Machine-learning estimates, not calculations

| compound | space group | system | theory | remark | result |
|---|---|---|---|---|---|
| 3C-SiC | #216 | Co(i) diffusion, charge state +3 | surrogate DFT (r2SCAN) | - | migration barrier 3.44 eV |
| alpha-Al2O3 | #167 | (C(Al) + Sb(Al)) complex | ML-hybrid DFT (HSE06) | - | pairing energy (C(Al)′ + Sb(Al)^{×} → (C(Al)-Sb(Al))′, energy cost of separating the pair) 2.16 eV |
| monoclinic HfO2 | P21/c | Sn on Hf's site next to interstitial N | ML-predicted hybrid DFT (HSE06) | - | pairing energy (Sn(Hf)^{×} + N(i)^{•••} → (Sn(Hf)-N(i))^{•••}, energy cost of separating the pair) 0.56 eV |
| quartz (SiO2) | #154 | (Nb(Si) + Sn(Si)) complex | estimated hybrid DFT (HSE06) | - | pairing energy (Nb(Si)^{•} + Sn(Si)^{×} → (Nb(Si)-Sn(Si))^{•}, energy cost of separating the pair) 0.05 eV |
| beta-Si3N4 | P63/m | Ta on Si's site next to Zr on Si's site | surrogate hybrid DFT (HSE06) | - | pairing energy (Ta(Si)^{×} + Zr(Si)′ → (Ta(Si)-Zr(Si))′, energy cost of separating the pair) 1.13 eV |
| diamond cubic Si | - | (Mg(Si) + N(Si)) complex | ML-hybrid DFT (HSE06) | - | pairing energy (Mg(Si)′ + N(Si)^{•} → (Mg(Si)-N(Si))^{×}, energy cost of separating the pair) 2.34 eV |
| hexagonal GaN | - | (In(Ga) + v(N)) complex | surrogate hybrid DFT (HSE06) | - | pairing energy (In(Ga)^{×} + v(N)^{×} → (In(Ga)-v(N))^{×}, energy cost of separating the pair) 0.75 eV |
| bixbyite In2O3 | #206 | diffusion of In-site Sb via In vacancies, charge state -1 | ML-estimated hybrid DFT (HSE06) | - | migration barrier 2.85 eV |
| BN | F-43m | vacancy of B next to interstitial F | ML-hybrid DFT (HSE06) | shallow levels aren't counted | donor level (+/0) above E_v 1.11 eV |
| Ga2O3 | C2/m | As migration by the vacancy mechanism, β-phase, on O's site, paired with a vacancy of O, charge +1 | ML-predicted DFT (r2SCAN) | - | migration barrier 2.52 eV |
| tetragonal ZrO2 | #137 | Ti(i) diffusion, charge state +4 | surrogate DFT (r2SCAN) | - | migration barrier 2.45 eV |
| alpha-quartz GeO2 | #152 | (Hf(Ge) + S(O)) complex | ML-estimated hybrid DFT (HSE06) | shallow levels aren't counted | donor level (+/0) above E_v 2 eV |